Surrogate-model predictions (not first-principles results)

Sr6Zn3As5P5 in P2_1 / ML-r²SCAN+rVV10 / elastic tensor component C66 33 GPa
TbRhBi2 in Cmcm / ML-r2SCAN / elastic tensor component C66 23 GPa
La6Y3Zn5Au14 in Cmmm / ML-r2SCAN / elastic tensor component C66 24 GPa
Zn8Ir8Pt7Rh in C2/c / ML-r2SCAN / elastic tensor component C66 119 GPa
Ca2PtSi3 in I41/amd / ML-r2SCAN / elastic tensor component C66 40 GPa
Ca3InAs3 in Pnma / ML-r²SCAN+rVV10 / elastic tensor component C66 34 GPa
Hf2TeRuSeS in C2/c / ML-r²SCAN+rVV10 / elastic tensor component C66 44 GPa
Ca4InO7 in P2_1 / ML-r2SCAN / elastic tensor component C66 47 GPa
NaDyCoMoO6 in P2_1 / ML-r²SCAN+U / elastic tensor component C66 66 GPa
Hf2ZnGe in P4/mmm / ML-r2SCAN / elastic tensor component C66 72 GPa
LaSbPtGe2 in I-4m2 / ML-r2SCAN / elastic tensor component C66 28 GPa
Y2ZnRuO6 in P2_1/c / ML-r²SCAN+U / elastic tensor component C66 76 GPa
LaNO3 in Cmcm / ML-r²SCAN+U / elastic tensor component C66 30 GPa
GaCrB2 in Amm2 / ML-r2SCAN / elastic tensor component C66 179 GPa
Si3Cr2Pt3 in Immm / ML-r2SCAN / elastic tensor component C66 85 GPa
CaCdSe2 in Pna2_1 / ML-r2SCAN / elastic tensor component C66 4 GPa
CuGa in Cmcm / ML-r2SCAN / elastic tensor component C66 39 GPa
AsSbO4 in C2/m / ML-r2SCAN / elastic tensor component C66 21 GPa
CuGa4In in I4/mcm / ML-r2SCAN / elastic tensor component C66 22 GPa
Rh2Ge3 in P2_1/m / ML-r2SCAN / elastic tensor component C66 74 GPa
Mn2Be4FeMo4Ru in Pmmm / ML-r2SCAN / elastic tensor component C66 132 GPa
ScOs2Al in P4/mmm / ML-r2SCAN / elastic tensor component C66 108 GPa
BaYZn3 in Cmcm / ML-r²SCAN+rVV10 / elastic tensor component C66 16 GPa
ordered MgTe0.8Se0.2 in Immm / ML-r²SCAN+rVV10 / elastic tensor component C66 32 GPa